Formula	Space group	System	Theory	Remark	Result
strontium vanadium selenide Sr2VSe4	P2_1/m, monoclinic	-	ML-r2SCAN+rVV10	-	bulk modulus 35.6 GPa
nickel tin phosphide NiSnP2	I-42d, tetragonal	(110)-oriented surface	an ML model of the study of adsorption in HSE06+D4 (starting from r2SCAN+rVV10's structures)	-	adsorption energy of O by HSE06+D4 0.43 eV
AgTaO3/Pb0.5Ba0.5HfO3 heterojunction, coherently strained to (001)-oriented KTa0.75Nb0.25O3	-	-	an ML model of a dielectric-dependent hybrid + SOC	this method failed a lab check	hole barrier from the first layer into the second -0.02 eV
Hf2BeZnIn4O12	P-1	-	ML-r2SCAN+rVV10	-	formation energy -2.49 eV/atom
Cr(110) on top of YVO4(110)	-	-	ML-r2SCAN+rVV10 with HSE06 band edges	-	electron barrier 0.36 eV
Cu3WTe2S2	Cmm2, orthorhombic	-	ML-HSEsol	without LO-TO splitting	highest zone-center phonon frequency 428 cm-1
barium antimonide Ba3Sb2	Pnma, orthorhombic	-	ML-r2SCAN+rVV10	-	mean electron effective mass 0.57 m_e
LiVO2(OH)2	P1, triclinic	-	ML-DFT (r2SCAN)	-	estimated band gap 3.58 eV
a-Al0.42Hf0.34La0.24O1.524N0.097	-	-	ML-DFT (r2SCAN)	a learned potential made the glass	static dielectric constant 16.6
calcium ruthenium indium phosphide Ca3RuInP4	P3m1, trigonal	-	ML-DFT (r2SCAN)	-	shear modulus 32.7 GPa
MgZnSe2	Cm	Fe on Mg's site	ML-r2SCAN+rVV10 with HSE06 band edges	further charges may be stable	transition level above valence band (+1/0) 0.94 eV
Sb2SiS5	P2_12_12, orthorhombic	hydrogen interstitial defect	an ML model of the study of a defect (r2SCAN+rVV10, against HSE06's band edges)	further charges may be stable	defect's formation energy in mid-gap, under the growth that favours it 1.04 eV
(010)-oriented Cs2NaAlAsP surface	Pbam, orthorhombic	-	ML-r2SCAN+rVV10	-	surface energy 0.22 J/m2
(10-10)-oriented La3AgSiS7 surface	P6_3, hexagonal	from the bulk band edges	ML-hybrid DFT (HSE06)	-	ionization energy 6.01 eV
titanium germanide TiGe2	I4_1/amd, tetragonal	(103)-oriented surface	ML-DFT (r2SCAN)	-	surface energy 1.21 J/m2
lanthanum scandium silicide La2ScSi2	Immm, orthorhombic	-	ML-DFT (r2SCAN)	-	plasma frequency 2.24 eV
calcium nickel neptunium oxide CaNiNpO6	C2/c, monoclinic	-	ML-r2SCAN+U	-	formation energy -2.34 eV/atom
AsTaO4	Pnc2, orthorhombic	native tantalum interstitial	ML-DD-RSH-CAM	further charges may be stable	transition level above valence band (+1/0) 4.19 eV
Ho6PtRh2PbO16	Pc, monoclinic	-	ML-DFT (r2SCAN)	-	mean lattice thermal conductivity with one isotope of each element at 300 K by the Boltzmann equation in r2SCAN 3.4 W/(m K)
Sr2GaAl2	C2/m	-	ML-r2SCAN+rVV10	-	bulk modulus 38.9 GPa
Cr(110) on top of LiF(110)	-	-	ML-r2SCAN+rVV10	this method failed a lab check	work of separation 0.75 J/m²
α-Mg2C3	-	hydrogen interstitial defect	an ML model of the study of a defect (r2SCAN, against HSE06's band edges)	further charges may be stable	defect's formation energy in mid-gap, under the growth that favours it 1.56 eV
ScPd3Sn	Cmcm	(112) surface	ML-DFT (r2SCAN)	-	surface energy 1.23 J/m2
P6_3mc ZnO(11-20)/I4/m CsAgO(110)	-	-	ML-r2SCAN+rVV10 with HSE06 band edges	-	valence offset (film less substrate) -0.58 eV
As2S5	Fdd2, orthorhombic	-	ML-r2SCAN+rVV10	without LO-TO splitting	highest zone-center phonon frequency 483 cm-1
intermetallic CoNi3Pt2	P4/mmm, tetragonal	-	ML-DFT (r2SCAN)	-	bulk modulus 227 GPa
Al0.625Ga0.375As0.125P0.875/Ga0.9375In0.0625As heterojunction, coherently strained to (001)-oriented InP	-	-	ML-HSE06 + SOC	this method failed a lab check	electron barrier from the first layer into the second -0.22 eV
hafnium titanium oxide Hf3TiO8	I-42m, tetragonal	niobium dopant on a hafnium site	ML-hybrid DFT (HSE06)	further charges may be stable	transition level above valence band (+1/0) 3.84 eV
erbium tin sulfide Er2SnS5	Pbam, orthorhombic	-	ML-DFT (r2SCAN)	-	electronic permittivity 8.5
Y7RuGa16	P6/mmm	-	ML-DFT (r2SCAN)	-	bulk modulus 85 GPa
Bi(TeO3)I	P21	(120) surface, from the bulk band edges	ML-DFT (r2SCAN)	-	ionization energy 6.30 eV
NiPtAl	I4mm	-	ML-DFT (r2SCAN)	-	plasma frequency 6.11 eV